Q: What does ML-r²SCAN give for a dilute solid solution of vanadium in hexagonal gallium in P63/mmc, hexagonal?
A: The dissolution energy from the elemental solute is -0.11 eV.

Task: estimate the ML-HSE06 result for KH2PO4 in Fdd2.
Answer: predicted E_gap 7.40 eV

Q: What does an ML model of the study of a defect (r2SCAN, against HSE06's band edges, with one trapped carrier's self-interaction removed) give for interstitial H in BaSrAlNbO6 in F-43m (remark: further charges may be stable)?
A: The defect formation energy (DFE) with EF at the center of the band gap, under defect-favoring growth conditions is 1.13 eV.

Q: What does ML-r²SCAN give for Ti2In in P-3m1?
A: The ΔHf is -0.20 eV atom⁻¹.

Task: estimate the ML-r2SCAN+U and HSE06 result for monoclinic SrLaTiMoO6 in Pc, monoclinic.
Answer: ion-clamped dielectric constant 5.92

Q: What does ML-r2SCAN+rVV10 give for the CuPd(110)/spinel-structured MgAl2O4(001) interface (remark: this method failed a lab check)?
A: The separation work is 0.95 J/m2.

Task: estimate the ML-r²SCAN result for orthorhombic BaAg2HfSe4 in I222, orthorhombic.
Answer: isotopically pure average lattice thermal conductivity at 300 K (r2SCAN, BTE) 0.51 W/(m·K)

Q: What does ML-r²SCAN give for a-(ZnO)0.671(Ga2O3)0.22(SiO2)0.11 (remark: a learned potential made the glass)?
A: The DC dielectric constant is 11.2.

Task: estimate the ML-r²SCAN result for cubic Y3UPt4PbBi3 in P-43m, cubic.
Answer: bulk modulus B 97 GPa

Task: estimate the ML-r2SCAN+rVV10 with HSE06 band edges result for the Ni(001)/TiO2-ended cubic perovskite-structured SrTiO3(001) interface.
Answer: Schottky barrier to the conduction band 0.38 eV

Task: estimate the ML-r2SCAN+rVV10 result for orthorhombic Ba3B14H6 in Cmcm, orthorhombic.
Answer: predicted E_gap 0.00 eV

Q: What does ML-r2SCAN+rVV10 give for HfSeO (2L) (remark: this method failed a lab check)?
A: The work of adhesion (Wad) is 0.340 J/m2.

Q: What does ML-r²SCAN give for the (100) facet of tetragonal ZnInGaGeN4 in I-4, tetragonal?
A: The ionization potential (IP) is 5.22 eV.

Q: What does ML-r2SCAN+D3 give for a-As52Se32S16 (remark: a learned potential made the glass)?
A: The ΔE_form is 0.00 eV atom⁻¹.

Task: estimate the ML-r²SCAN result for the Mo3Pt/a-HfO2 interface (remark: a learned potential made the glass; this method failed a lab check).
Answer: effective work function of the metal on the dielectric 4.03 eV

Q: What does ML-r²SCAN give for the (101) facet of tetragonal Nb2MnAl5 in P-4m2, tetragonal?
A: The E_vac − EF is 4.35 eV.